Estimates for ideal, clean interfaces

the ScPt₃(110)/Zr₅Te₆(10-11) interface was studied in estimated r²SCAN+rVV10, where its interface separation energy equals 2.6 J/m2.
the MnGa(001)/Ba₃V₂O₈(01-15) interface was studied in estimated r²SCAN+rVV10 (remark: this method failed a lab check: work of separation), where its interface separation energy equals 1.3 J/m2.
the Ir₃Si(101)/IrO₂(110) interface was studied in estimated r²SCAN+rVV10, where its interface separation energy equals 2.5 J/m2.
C2/m Ni3Sn4(001) on I-42m Cu2ZnSiTe4(001) was studied in estimated r²SCAN+rVV10 (remark: this method failed a lab check: work of separation), where its interface separation energy equals 1 J/m2.
Within estimated r²SCAN+rVV10, the Sb(0001)/paratellurite-type TeO₂(101) interface (remark: this method failed a lab check: a work of adhesion's change between two substrates) is found to have a work of interfacial separation per unit area of 0.2 J/m2.
the Nb(100)/Li(100) interface was studied in estimated r²SCAN+rVV10, where its interface separation energy equals 1.6 J/m2.
Within estimated r²SCAN+rVV10, the Cd₂GeAs₄(100)/YI₃(0001) interface is found to have an interface separation energy of 0.2 J/m2.
Within estimated r²SCAN+rVV10, the Pt₃Te₄(0001)/MgO(100) interface (remark: this method failed a lab check: work of separation) is found to have an interface separation energy of 0.4 J/m2.
Within estimated r²SCAN+rVV10, the TiW(110) [bcc (110)]/Zr₅Te₄(100) interface is found to have an interface separation energy of 1.7 J/m2.
Within estimated r²SCAN+rVV10, the tetragonal BaTiO₃(100)/HgF₂(110) interface is found to have an interface separation energy of 1.5 J/m2.
Within estimated r²SCAN+rVV10, the V₃B₄(001)/MgGeO₃(110) interface (remark: this method failed a lab check: work of separation) is found to have an interface separation energy of 1.9 J/m2.
the Ca(001)/C40-type TaSi₂(0001) interface was studied in estimated r²SCAN+rVV10 (remark: this method has passed no lab check, and failed one on pairs that react), where its work of interfacial separation per unit area equals 2 J/m2.
Fm-3m Al(111) on C2/c LaNbO4(110) was studied in estimated r²SCAN+rVV10 (remark: this method failed a lab check: work of separation), where its interface separation energy equals 0.8 J/m2.
the ErAs(100)/Ta₃N₅(001) interface was studied in estimated r²SCAN+rVV10 (remark: this method failed a lab check: work of separation), where its interface separation energy equals 1.4 J/m2.
Within estimated r²SCAN+rVV10, the MgCu₂(100)/V₃Sb(111) interface is found to have an interface separation energy of 3.1 J/m2.
the BaBr₂(100)/Ca₃BiN(100) interface was studied in estimated r²SCAN+rVV10, where its interface separation energy equals 0.9 J/m2.
P6/mmm TiB2(0001) on Immm Rb2PtS2(011) was studied in estimated r²SCAN+rVV10 (remark: this method failed a lab check: work of separation), where its interface separation energy equals 0.7 J/m2.
Within estimated r²SCAN+rVV10, the YPt₂(100)/GdTaO₄(001) interface (remark: this method failed a lab check: work of separation) is found to have an interface separation energy of 1.5 J/m2.
the LaSeF(10-10)/SrZn₂As₂(10-11) interface was studied in estimated r²SCAN+rVV10, where its interface separation energy equals 0.5 J/m2.
the Tl(0001)/K₃Bi(0001) interface was studied in estimated r²SCAN+rVV10 (remark: this method failed a lab check: work of separation), where its interface separation energy equals 0.5 J/m2.
the Rb₂HgO₂(001)/BaSnO₃(110) interface was studied in estimated r²SCAN+rVV10, where its interface separation energy equals 0.4 J/m2.
the CoO(100)/BaBiO₃(010) interface was studied in estimated r²SCAN+rVV10, where its interface separation energy equals 1.2 J/m2.
the Ru₅Si₃(110)/PbTe(110) interface was studied in estimated r²SCAN+rVV10 (remark: this method failed a lab check: work of separation), where its interface separation energy equals 1.9 J/m2.
the Nb₃Au(111)/hexagonal ZnS(0001)A [4H polytype] interface was studied in estimated r²SCAN+rVV10 (remark: this method failed a lab check: work of separation), where its interface separation energy equals 2.6 J/m2.